Estimates only: a machine-learned model predicted what each named method would give, and no value below is a calculation or measurement. Some random noise has been added.

For reference, the surrogate r2SCAN interfacial dopant segregation energy for an interface between CrGe (FeSi type) and Si(111) containing In substituting for Si (remark: an idealized interface) is -1.5 eV.
[surrogate r2SCAN] The solute segregation energy (energy with the dopant at its preferred interface site less that with it in the semiconductor) for Cr3Ga on Si(001) with Bi at a site normally held by Si at the interface (remark: an idealized interface) is about -1.7 eV.
If you need the bulk-to-interface transfer energy (dopant energy at the best interface site minus that in the semiconductor) for Si on the Ge sublattice at the V/Ge(001) interface (remark: an idealized interface), surrogate r2SCAN gives -0.3 eV.
For the Nb/Ge(001) heterointerface hosting Be occupying one Ge site (remark: an idealized interface), surrogate r2SCAN gives the interface segregation energy (referenced to the dopant inside the semiconductor, negative if the best interface site attracts it) as -0.6 eV.
As for substitutional Te on the Si site where ScGe (CrB type) meets Si(110) (remark: an idealized interface), the interface segregation energy with surrogate r2SCAN comes out at -2.5 eV.
At the surrogate r2SCAN level, the segregation energy (final minus initial energy as the dopant leaves the semiconductor interior for the best interface site) for the NbGe2/SiGe(110) interface with an extra Pd atom between lattice sites (remark: an idealized interface) is about -1.5 eV.
Using surrogate r2SCAN, we find that the segregation energy for an interface between Rh and Ge(001) containing Sb substituting for Ge (remark: an idealized interface) is -1.0 eV.
Surrogate r2SCAN | an interface between Ta2Si and Si(001) containing an extra Ni atom between lattice sites (remark: an idealized interface) | minimum segregation energy (interface minus semiconductor interior, at the most favourable site) | -2.0 eV
Q: What is the surrogate r2SCAN interface segregation energy (referenced to the dopant inside the semiconductor, negative if the best interface site attracts it) for As at a site normally held by Ge sitting between the Ti5Si3 film and the Ge(110) surface (remark: an idealized interface)? A: -1.4 eV.
The value we adopt for the surrogate r2SCAN minimum segregation energy (interface minus semiconductor interior, at the most favourable site) of an extra vanadium atom between lattice sites at the SiGe(001) face beneath a layer of amorphous Hf0.7Al0.3O1.59N0.18 (remark: an idealized interface; a learned potential made the glass) is -0.7 eV.
Note on an extra Ru atom between lattice sites in the interfacial region of Ta/Si(001) (remark: an idealized interface): dopant segregation energy (best interface site relative to the semiconductor interior, negative if the interface is preferred) with surrogate r2SCAN is -2.68 eV.
